Learned estimates of DFT results for materials that may not exist (not first-principles results):

| Crystal | Method | Remark | Static dielectric constant ε0 |
|---|---|---|---|
| amorphous Fe82Si18 oxynitride with 14% N | ML-r²SCAN | a learned potential made the glass | 13 |
| glassy Si0.72Al0.19B0.09O1.544N0.211 | ML-r²SCAN | a learned potential made the glass | 4.7 |
| glassy (HfO2)0.72(SiO2)0.2(ZrO2)0.08 | ML-r²SCAN | a learned potential made the glass | 15 |
| amorphous Si74Zr14W12 oxynitride with 44% N | ML-r²SCAN | a learned potential made the glass | 9 |
| glassy (TiO2)0.65(HfO2)0.19(ZrO2)0.16 | ML-r²SCAN | a learned potential made the glass | 27 |
| amorphous Si90Zr6B4 oxynitride with 79% N | ML-r²SCAN | a learned potential made the glass | 8 |
| glassy Si0.74Zr0.18Ca0.08O0.475N0.964 | ML-r²SCAN | a learned potential made the glass | 11 |
| amorphous Hf61Al39 oxide | ML-r²SCAN | a learned potential made the glass | 15 |
| glassy Ge6Te28Se66 (at.%) | ML-r²SCAN | a learned potential made the glass | 16 |
| glassy Si0.87Bi0.13O0.811N0.749 | ML-r²SCAN | a learned potential made the glass | 8 |
| glassy Si21As16Te63 (at.%) | ML-r²SCAN | a learned potential made the glass | 15 |
| amorphous P63Ta23Si14 oxide | ML-r²SCAN | a learned potential made the glass | 7.4 |